Estimates, from a fitted model

One useful number: Ca5(Cr7O13)2 has an ML-estimated band gap of 3.1 eV.
Just to confirm, the room-temperature ML-estimated highest zone-center phonon frequency of SrSiAu is 307 cm⁻¹.